Learned estimates of DFT results for possibly hypothetical materials (not first-principles results).

Al4 O12 Si2 Sn1 (space group C2/m), temperature: 300
functional: ML-r²SCAN
mean lattice thermal conductivity with one isotope of each element at 300 K by the Boltzmann equation in r2SCAN: 24.6 W/(m K)

junction between GaAs and Al0.625Ga0.375As (substrate: GaP0.6875Sb0.3125(001))
functional: ML-HSE06 with spin–orbit coupling
remark: this method failed a lab check
hole barrier from the first layer into the second: 0.36 eV

RaGaVO4 (space group C2/m)
functional: ML-r2SCAN+U
remark: without LO-TO splitting
highest zone-center phonon frequency: 777 cm-1

N2 Ti1 Zn1 (space group Pnma), neutral vacant nitrogen site, μ_N at the N-rich limit
functional: ML-r²SCAN
formation energy: 2.05 eV

cubic CaS (100) deposited on orthorhombic BaSi2O5 (100)
functional: ML-r2SCAN+rVV10 with HSE06 band edges
valence offset (film less substrate): 2.66 eV

ThS2 (space group Pnma), (001) surface, from the bulk band edges
functional: ML-HSE
ionization energy: 5.34 eV

zinc-blende ZnTe (110) deposited on hexagonal GaN (11-20), lattice match 3
functional: ML-r2SCAN+rVV10 with HSE06 band edges
valence offset (film less substrate): 1.29 eV

As1 La4 S1 Sb2 (space group Fd-3m)
functional: ML-r2SCAN+rVV10
shear modulus: 39.0 GPa

Co (0001)/TeO2 (101) (paratellurite structure)
functional: ML-r2SCAN+rVV10 with HSE06 band edges
electron barrier: 1.79 eV

ordered In0.5Al0.5N (space group Pna2_1), native aluminum interstitial
functional: ML-r2SCAN with HSE06 band edges
remark: further charges may be stable
transition level above valence band (+1/0): 2.73 eV

Na3Eu(GeO3)3 (space group Ama2)
functional: ML-r²SCAN
hole mass: 14.5 m_e

Ba3 N1 Sb1 (space group P6_3/mmc), sulfur substituting for nitrogen
functional: ML-HSE
remark: further charges may be stable
transition level above valence band (+1/0): 1.45 eV